Machine-learning estimates for possibly hypothetical materials (not simulated directly).

| formula | symmetry | functional | result |
|---|---|---|---|
| orthorhombic In5La6Ge | Cmmm | ML-r2SCAN, quasi-harmonic to first order | mean linear thermal expansion coefficient at 300 K from r2SCAN 14.2 ppm/°C |
| triclinic BiAgV2La2O10 | P-1 | ML-r2SCAN, quasi-harmonic to first order | mean linear thermal expansion coefficient at 300 K from r2SCAN 8.3 ppm/°C |
| orthorhombic GaAlYO3 | Pmn2_1 | ML-r2SCAN+rVV10, quasi-harmonic to first order | mean linear thermal expansion coefficient at 300 K from r2SCAN 7.7 ppm/°C |
| LaPdBi2 | P4/nmm | ML-r2SCAN, quasi-harmonic to first order | mean linear thermal expansion coefficient at 300 K from r2SCAN 16.6 ppm/°C |
| BeCd2Ge3Ru3Rh6 | Pm-3m | ML-r2SCAN, quasi-harmonic to first order | mean linear thermal expansion coefficient at 300 K from r2SCAN 10.0 ppm/°C |
| Li5Cr2N5 | P6/mmm | ML-r2SCAN | average linear thermal expansion coefficient at 300 K 14.9 ppm/°C |
| monoclinic Nb4In2SiBi2Sb2 | C2 | ML-r2SCAN, quasi-harmonic to first order | mean linear thermal expansion coefficient at 300 K from r2SCAN 9.1 ppm/°C |
| FeNi3 | I4/mmm | ML-r2SCAN, quasi-harmonic to first order | mean linear thermal expansion coefficient at 300 K from r2SCAN 10.8 ppm/°C |
| SbO2 | P21/c | ML-r2SCAN, quasi-harmonic to first order | mean linear thermal expansion coefficient at 300 K from r2SCAN 5.8 ppm/°C |
| tetragonal ZnCoO2 | I-42d | ML-r2SCAN, quasi-harmonic to first order | mean linear thermal expansion coefficient at 300 K from r2SCAN 3.6 ppm/°C |
| ZrSc6V4C5 | Cmcm | ML-r2SCAN, quasi-harmonic to first order | mean linear thermal expansion coefficient at 300 K from r2SCAN 6.6 ppm/°C |
| orthorhombic PaAcCeO6 | Imm2 | ML-r2SCAN, quasi-harmonic to first order | mean linear thermal expansion coefficient at 300 K from r2SCAN 9.4 ppm/°C |
| tetragonal C15H17Cl2NO | I-4 | ML-r2SCAN, quasi-harmonic to first order | mean linear thermal expansion coefficient at 300 K from r2SCAN 24.9 ppm/°C |
| tetragonal Cd7Ga3SiAg4PdS16 | I-4 | ML-r2SCAN | average linear thermal expansion coefficient at 300 K 6.8 ppm/°C |
| tetragonal CaMg3S4 | I-42m | ML-r2SCAN, quasi-harmonic to first order | mean linear thermal expansion coefficient at 300 K from r2SCAN 5.3 ppm/°C |
| tetragonal Ga2Si | I4/mcm | ML-r2SCAN, quasi-harmonic to first order | mean linear thermal expansion coefficient at 300 K from r2SCAN 21.4 ppm/°C |
| PdCuSb4 | P21/c | ML-r2SCAN, quasi-harmonic to first order | mean linear thermal expansion coefficient at 300 K from r2SCAN 12.3 ppm/°C |
| tetragonal NbLu2Si2 | P4/mbm | ML-r2SCAN, quasi-harmonic to first order | mean linear thermal expansion coefficient at 300 K from r2SCAN 8.2 ppm/°C |
| NiTi2O5 | Cmcm | ML-r2SCAN, quasi-harmonic to first order | mean linear thermal expansion coefficient at 300 K from r2SCAN 6.2 ppm/°C |
| orthorhombic Ge4FeNi | Pmc2_1 | ML-r2SCAN, quasi-harmonic to first order | mean linear thermal expansion coefficient at 300 K from r2SCAN 11.6 ppm/°C |
| rhombohedral Ca2MgB2O6 | R-3m | ML-r2SCAN, quasi-harmonic to first order | mean linear thermal expansion coefficient at 300 K from r2SCAN 11.2 ppm/°C |
| tetragonal NbZr2Ge2 | P4/mbm | ML-r2SCAN | average linear thermal expansion coefficient at 300 K 7.5 ppm/°C |
| Al2GeO5 | Pnnm | ML-r2SCAN, quasi-harmonic to first order | mean linear thermal expansion coefficient at 300 K from r2SCAN 5.8 ppm/°C |
| Mg4Nb2O9 | P-3c1 | ML-r2SCAN | average linear thermal expansion coefficient at 300 K 8.5 ppm/°C |
| cubic Fe3Ga3Sc4Hf | Pm-3m | ML-r2SCAN, quasi-harmonic to first order | mean linear thermal expansion coefficient at 300 K from r2SCAN 11.3 ppm/°C |
| rhombohedral VFe3Si3Pt | R3 | ML-r2SCAN | average linear thermal expansion coefficient at 300 K 9.7 ppm/°C |
| monoclinic Cu2La2O5 | Pm | ML-r2SCAN, quasi-harmonic to first order | mean linear thermal expansion coefficient at 300 K from r2SCAN 9.8 ppm/°C |
| trigonal Al3Y9O2 | P-3m1 | ML-r2SCAN, quasi-harmonic to first order | mean linear thermal expansion coefficient at 300 K from r2SCAN 11.3 ppm/°C |
| hexagonal AlSc2B2 | P6/mmm | ML-r2SCAN | average linear thermal expansion coefficient at 300 K 8.9 ppm/°C |
| Y3PdN | P4/mnc | ML-r2SCAN, quasi-harmonic to first order | mean linear thermal expansion coefficient at 300 K from r2SCAN 9.9 ppm/°C |
| rhombohedral Au2Sc3N2 | R-3m | ML-r2SCAN, quasi-harmonic to first order | mean linear thermal expansion coefficient at 300 K from r2SCAN 11.9 ppm/°C |
| monoclinic SnZn4Hf3Na8O16 | P2_1/c | ML-r2SCAN, quasi-harmonic to first order | mean linear thermal expansion coefficient at 300 K from r2SCAN 12.3 ppm/°C |